Surrogate-model predictions

{"compound": "cuprite (Cu2O)", "system": "single P atom replacing O adjacent to the In_Cu substitutional defect", "method": "ML-HSE06", "neutral-state association energy [eV]": 1.41}
{"compound": "4H-SiC", "space_group": "P63mc", "system": "nearest-neighbor pair of an extra, interstitial O atom and substitutional Zn on the Si sublattice", "method": "ML-predicted HSE06", "energy lowering upon pairing, Zn_Si(-1) + O_i(0) → Zn_Si–O_i(-1) [eV]": 1.14}
{"compound": "2H-MoS2", "system": "complex of Mg substituting for Mo and N replacing a S atom", "method": "surrogate HSE06", "binding energy for all-neutral constituents [eV]": 0.7}
{"compound": "bixbyite In2O3", "system": "Al on In's site next to Re on In's site", "method": "ML-estimated HSE06", "remark": "shallow levels aren't counted", "energy of the +3/+2 transition below the conduction band bottom [eV]": 0.61}
{"compound": "zinc-blende InP", "space_group": "F-43m", "system": "substitutional F on the P sublattice paired with Ga at a P site", "method": "estimated HSE06", "remark": "shallow levels aren't counted", "+2/+1 thermodynamic level (from VBM) [eV]": 0.33}
{"compound": "zinc-blende GaAs", "system": "nearest-neighbor pair of Zn on the Ga site and F on the As site", "method": "ML-predicted HSE06", "remark": "shallow levels aren't counted", "E_C − ε(+1/-1) [eV]": 0.29}
{"compound": "SrTiO3", "space_group": "I4/mcm", "system": "Ge migration by the interstitial mechanism, tetragonal, charge 0", "method": "ML-predicted HSE06", "hopping barrier for long-range diffusion [eV]": 1.07}
{"compound": "InGaZnO4", "space_group": "P2/m", "system": "In vacancy beside K at an In site, an ordered alloy", "method": "ML-HSE06", "complex binding energy with E_F at the conduction band's bottom [eV]": -1.57}